According to an ML model of a dielectric-dependent hybrid with spin–orbit coupling, the NaNbO3–YScxIn1−xO3 (x = 0.5) heterointerface, strained to BiGa0.75In0.25O3 (001) (remark: this method failed a lab check) has a hole barrier from the first layer into the second layer of 0.04 eV.
At the ML model of a dielectric-dependent hybrid with spin–orbit coupling level, the YxBi1−xScO3 (x = 0.5)–KxAg1−xTaO3 (x = 0.5) heterointerface, strained to KTa0.25Nb0.75O3 (001) (remark: this method failed a lab check) shows a hole barrier from the first layer into the second layer of 0.68 eV.
At the ML model of a dielectric-dependent hybrid with spin–orbit coupling level, the NaSbO3–SrZrxTi1−xO3 (x = 0.25) heterointerface, strained to Sr0.5Pb0.5TiO3 (001) (remark: this method failed a lab check) shows a hole barrier from the first layer into the second layer of -0.80 eV.
According to an ML model of a dielectric-dependent hybrid with spin–orbit coupling, LaScO3/LaGaO3 on Ba0.5Ca0.5Hf0.5Ti0.5O3(001) (remark: this method failed a lab check) has a hole barrier from the first layer into the second layer of 0.00 eV.
According to an ML model of a dielectric-dependent hybrid with spin–orbit coupling, the KNbxSb1−xO3 (x = 0.5)–BaTiO3 heterointerface, strained to KTa0.5Nb0.5O3 (001) (remark: this method failed a lab check) has a hole barrier from the first layer into the second layer of -0.62 eV.
At the ML model of a dielectric-dependent hybrid with spin–orbit coupling level, β-AlIn0.25Ga0.75O3/β-Al1.25In0.25Ga0.5O3 on β-AlGaO3(010) (remark: this method failed a lab check) shows a hole barrier from the first layer into the second layer of 0.08 eV.
According to an ML model of a dielectric-dependent hybrid with spin–orbit coupling, the La0.5Y0.5Sc0.75Lu0.25O3–CaZrO3 heterointerface, strained to Sr0.5Ca0.5SnO3 (001) (remark: this method failed a lab check) has a hole barrier from the first layer into the second layer of 0.77 eV.
At the ML model of a dielectric-dependent hybrid with spin–orbit coupling level, β-Al0.75In0.25GaO3/β-Al0.75In0.5Ga0.75O3 on β-Al0.25In0.25Ga1.5O3(010) (remark: this method failed a lab check) shows a hole barrier from the first layer into the second layer of -0.01 eV.
According to an ML model of a dielectric-dependent hybrid with spin–orbit coupling, the β-(InxGa1−x)2O3 (x = 0.125)–β-(InxGa1−x)2O3 (x = 0.25) heterointerface, strained to β-Al0.25Ga1.75O3 (010) (remark: this method failed a lab check) has a hole barrier from the first layer into the second layer of -0.08 eV.
According to an ML model of a dielectric-dependent hybrid with spin–orbit coupling, the KNbO3–SrHfO3 heterointerface, strained to SrTiO3 (001) (remark: this method failed a lab check) has a hole barrier from the first layer into the second layer of 0.28 eV.
At the ML model of a dielectric-dependent hybrid with spin–orbit coupling level, the AgTaO3–KTaO3 heterointerface, strained to PrScO3 (001) (remark: this method failed a lab check) shows a hole barrier from the first layer into the second layer of 0.57 eV.
At the ML model of a dielectric-dependent hybrid with spin–orbit coupling level, the BiInO3–PbHfO3 heterointerface, strained to LaScO3 (001) (remark: this method failed a lab check) shows a hole barrier from the first layer into the second layer of -0.06 eV.
At the ML model of a dielectric-dependent hybrid with spin–orbit coupling level, the β-(AlxIn1−x)2O3 (x = 0.75)–β-AlInxGa1−xO3 (x = 0.25) heterointerface, strained to β-Al1.25In0.5Ga0.25O3 (−201) (remark: this method failed a lab check) shows a hole barrier from the first layer into the second layer of -0.01 eV.
According to an ML model of a dielectric-dependent hybrid with spin–orbit coupling, the BaHfxGe1−xO3 (x = 0.5)–BiGaxSc1−xO3 (x = 0.25) heterointerface, strained to SrTiO3 (001) (remark: this method failed a lab check) has a hole barrier from the first layer into the second layer of -1.41 eV.
According to an ML model of a dielectric-dependent hybrid with spin–orbit coupling, the BiAlxSc1−xO3 (x = 0.75)–SrTiO3 heterointerface, strained to SrTiO3 (001) (remark: this method failed a lab check) has a hole barrier from the first layer into the second layer of 0.50 eV.
At the ML model of a dielectric-dependent hybrid with spin–orbit coupling level, the SrZrO3–PbTiO3 heterointerface, strained to Y0.5Bi0.5Al0.5Lu0.5O3 (001) (remark: this method failed a lab check) shows a hole barrier from the first layer into the second layer of -1.57 eV.